Estimated by a model fitted to DFT

SrSn(001) with a HfN(100) overlayer; surrogate r2SCAN+rVV10; work of separation per unit area: 1.11 J/m²
Cmcm ZrGe2(010) on Im-3m Mo(111); surrogate r2SCAN+rVV10; work of separation per unit area: 3.87 J/m²
F-43m CuI(110) on Pnma YAlO3(001); surrogate r2SCAN+rVV10; work of separation per unit area: 0.59 J/m²
Mg(0001) with a ThTe(110) overlayer; surrogate r2SCAN+rVV10; work of separation per unit area: 1.15 J/m²
La(111)–Mo-terminated Mo3Si(001) interface; surrogate r2SCAN+rVV10 (remark: this method has passed no lab check, and failed one on pairs that react); interface separation energy: 2.96 J/m²
LaSb(100) with a NiS(02-21) overlayer; surrogate r2SCAN+rVV10; work of separation per unit area: 1.34 J/m²
NiPS3(001) with a NiAl(110) overlayer; surrogate r2SCAN+rVV10 (remark: this method failed a lab check: work of separation); work of separation per unit area: 0.42 J/m²
Y3Ge5(010) with a DyH2(111) overlayer; surrogate r2SCAN+rVV10; work of separation per unit area: 1.46 J/m²
Sr2GeSe4(100) with a GdAlO3(100) overlayer; surrogate r2SCAN+rVV10; work of separation per unit area: 0.86 J/m²
InPO4(112) with a WC(10-10) overlayer; surrogate r2SCAN+rVV10 (remark: this method failed a lab check: work of separation); work of separation per unit area: 1.23 J/m²
Pm-3m YPd3(100) on P-421m BaS3(100); surrogate r2SCAN+rVV10 (remark: this method failed a lab check: work of separation); work of separation per unit area: 2.56 J/m²
Fe(110)–N-terminated Ta2N(0001) interface; surrogate r2SCAN+rVV10 (remark: this method has passed no lab check, and failed one on pairs that react); interface separation energy: 3.34 J/m²
MgIn2S4(100) with a cubic C(100) overlayer; surrogate r2SCAN+rVV10; work of separation per unit area: 3.04 J/m²
Ca2AsI(0001) with an AlSb(111)B overlayer; surrogate r2SCAN+rVV10; work of separation per unit area: 0.24 J/m²
Fm-3m K2PtCl6(111) on P-3m1 MgO2H2(0001); surrogate r2SCAN+rVV10; work of separation per unit area: 0.36 J/m²
MnTe(10-12) with a ZrSi(111) overlayer; surrogate r2SCAN+rVV10 (remark: this method failed a lab check: work of separation); work of separation per unit area: 1.29 J/m²
NbRh3(100) with a Ta(110) overlayer; surrogate r2SCAN+rVV10; work of separation per unit area: 5.99 J/m²
PdSi(101) with a Mo3Ga(100) overlayer; surrogate r2SCAN+rVV10; work of separation per unit area: 3.87 J/m²
bcc W(110) with an Er(10-10) overlayer; surrogate r2SCAN+rVV10; work of separation per unit area: 3.63 J/m²
I4/mcm Ta2B(001) on P63/m PrBr3(10-11); surrogate r2SCAN+rVV10 (remark: this method failed a lab check: work of separation); work of separation per unit area: 1.13 J/m²
Ce(001) on GaPO4(01−12) (berlinite structure); surrogate r2SCAN+rVV10 (remark: this method failed a lab check: a work of adhesion's change between two substrates); interface separation energy: 2.29 J/m²
Te2O5(001) with a RuAl(111) overlayer; surrogate r2SCAN+rVV10 (remark: this method failed a lab check: work of separation); work of separation per unit area: 2.11 J/m²
Ibam V6Si5(010) on P212121 BaSiO3(001); surrogate r2SCAN+rVV10 (remark: this method failed a lab check: work of separation); work of separation per unit area: 0.67 J/m²
Al(111) on YAlO3(001) (orthorhombic perovskite structure); surrogate r2SCAN+rVV10 (remark: this method failed a lab check: a work of adhesion's change between two substrates); interface separation energy: 1.27 J/m²